Calculated results with some random noise added

According to approximate HSE06 hybrid DFT, a nearest-neighbor W(Hf)–Y(Hf) pair in monoclinic HfO2 (P2_1/c) has a (0/−1) level's depth below the conduction band minimum of 2.01 eV. According to approximate HSE06 hybrid DFT, a nearest-neighbor Mg(Si)–Ti(Si) pair in beta-Si3N4 (P6_3/m) has a binding energy Eb (neutral pair from neutral constituents, positive means attraction) of 0.46 eV. At the approximate HSE06 hybrid DFT level, a nearest-neighbor C(Si)–S(O) pair in alpha-quartz SiO2 (remark: C_Si–S_O(-2) can rearrange into a lower defect; some electrons of C_Si–S_O(-2) may be the host's own; C_Si–S_O can rearrange into a lower defect; the host may rearrange around C_Si–S_O(-2); some electrons of C_Si(-2) may be the host's own; the host may rearrange around C_Si(-2)) shows a binding energy Eb (C(Si)^-2 + S(O)^0 -> (C(Si)-S(O))^-2, positive means attraction) of 1.41 eV. At the approximate HSE06 hybrid DFT level, a nearest-neighbor Al(Zr)–La(Zr) pair in ordered Hf0.5Zr0.5O2 (Pc) (long-range-ordered alloy) shows a binding energy Eb (Fermi level at the conduction band minimum, positive means attraction) of -0.34 eV. According to approximate HSE06 hybrid DFT, a nearest-neighbor Se(Si)–Zn(Si) pair in diamond cubic Si (Fd-3m) has a binding energy Eb (Se(Si)^+2 + Zn(Si)^-1 -> (Se(Si)-Zn(Si))^+1, positive means attraction) of 1.89 eV. According to approximate HSE06 hybrid DFT, Mg on Al's site next to Mg on Al's site in alpha-Al2O3 (R-3c) (remark: the host may rearrange around Mg_Al–Mg_Al(+2)) has a (+2/+1) level relative to the valence band maximum of -0.37 eV. According to approximate HSE06 hybrid DFT, a nearest-neighbor Cl(O)–V(O) pair in cuprite Cu2O has a (+1/0) level relative to the valence band maximum of 1.32 eV. According to approximate r2SCAN meta-GGA, H(i) diffusion in rhombohedral LaAlO3 (singly positive) has a migration barrier for 3D diffusion of 0.79 eV.